Surrogate-model predictions (not simulated directly)

hexagonal Tb$_{2}$Ni$_{6}$InZn$_{9}$ [P6/mmm, No. 191] by ML-PBEsol → electron-phonon resistivity at 300 K 21.7 μΩ cm
rhombohedral Ca$_{8}$VN$_{6}$ [R-3, No. 148] by ML-r²SCAN → electron-phonon resistivity at 300 K 48 μΩ cm
rhombohedral Y$_{6}$V$_{15}$Re$_{2}$B$_{50}$ [R3m, No. 160] by ML-PBEsol → electron-phonon resistivity at 300 K 22.0 μΩ cm
SmIrZr [Pnma] by ML-r²SCAN → electron-phonon resistivity at 300 K 85 μΩ cm